Estimates for ideal, clean interfaces

According to ML-estimated r2SCAN+rVV10, cubic ZrIr₃ (100) on hexagonal LaGa₂ (101̄1) has an interfacial work of separation of 4.13 J/m2.
At the ML-estimated r2SCAN+rVV10 level, Pm-3m FeNi3(110) on R-3m KNdTe2(10-14) (remark: this method failed a lab check: work of separation) shows an interfacial work of separation of 1.59 J/m2.
According to ML-estimated r2SCAN+rVV10, cubic Ba₃SnO (110) on rhombohedral Bi₂GeTe₄ (0001) (remark: this method failed a lab check: work of separation) has an interfacial work of separation of 0.81 J/m2.
At the ML-estimated r2SCAN+rVV10 level, fcc Cu (110) on cubic TiC (100) shows an interfacial work of separation of 2.34 J/m2.
According to ML-estimated r2SCAN+rVV10, cubic YMg (110) on α-CaF₂ (110) (remark: this method failed a lab check: work of separation) has an interfacial work of separation of 1.09 J/m2.
According to ML-estimated r2SCAN+rVV10, CsCl-type TiTc (111) on CaF2-type NiSi₂ (110) has an interfacial work of separation of 4.52 J/m2.
According to ML-estimated r2SCAN+rVV10, Fm-3m Al(100) on Im-3m Nb(110) has an interfacial work of separation of 4.09 J/m2.
At the ML-estimated r2SCAN+rVV10 level, cubic AuZn (110) on monoclinic In₂Ge₂O₇ (010) (remark: this method failed a lab check: work of separation) shows an interfacial work of separation of 1.87 J/m2.
At the ML-estimated r2SCAN+rVV10 level, β-Ta₂N (101̄0) on L12 ScRh₃ (111) shows an interfacial work of separation of 4.38 J/m2.
At the ML-estimated r2SCAN+rVV10 level, F-43m ZnSe(100) on Fm-3m MgS(100) shows an interfacial work of separation of 0.4 J/m2.
According to ML-estimated r2SCAN+rVV10, R-3m Ca2PI(10-14) on I-42d ZnSnSb2(110) has an interfacial work of separation of 0.61 J/m2.
According to ML-estimated r2SCAN+rVV10, foordite SnNb₂O₆ (001) on rhombohedral LiNbO₃ (112̄0) has an interfacial work of separation of 1.38 J/m2.